Estimates from a network trained on simulations for real and hypothetical materials.

Formula & Space group & Case & Theory & Remark & Result \\
\hline
ZrPd6Pt2 & P42/mnm & - & ML-DFT (r2SCAN) & - & formation energy -0.5 eV per atom \\
K$_{2}$HfI$_{6}$(111) & Fm$\bar{3}$m & from the bulk band edges & ML-r2SCAN+rVV10 & - & ionization potential 5.9 eV \\
Ti-terminated 312 MAX-structured Ti$_{3}$AlC$_{2}$ (0001) covered by Fe (110) & - & - & ML-r2SCAN+rVV10 & this method failed a lab check & work of separation 4.7 J/m² \\
HfGa2HF11 & P1 & - & ML-hybrid DFT (HSE06) & - & static dielectric constant 7 \\
Zr$_{3}$Ga$_{3}$C & Fd$\bar{3}$m & - & ML-DFT-PBEsol & - & resistivity at 300 K 155 μΩ cm \\
MgPd7Si2 & I4/mmm & - & ML-DFT (r2SCAN) & - & formation energy -0.6 eV per atom \\
SrIrAl$_{2}$(0001) & R3m & - & ML-DFT (r2SCAN) & - & surface energy 0.9 J/m² \\
a-HfO$_{2}$ covered by RuW, with 7 interfacial O atoms per nm² & - & - & ML-DFT (r2SCAN) & a learned potential made the glass & unrelaxed work of separation 2.5 J/m² \\